Learned estimates of DFT results for real and hypothetical materials:

Nb6RhFe [Pm-3], (110) surface
functional: ML-r2SCAN
surface formation energy: 2.7 J m⁻²

Hf₂Au contact on α-Ga₂O₃(0001)
functional: ML-r2SCAN with HSE06 band edges
remark: this method failed a lab check
barrier height ΦBn: -0.1 eV

amorphous Fe81La19 oxide
functional: ML-r2SCAN with HSE06's shift
remark: a learned potential made the glass; this method failed a lab check
predicted optical gap E_opt from Tauc extrapolation: 4.0 eV

Sc5Nb4Ga5O24 [Cmce]
functional: ML-r2SCAN and HSE06
static εr: 22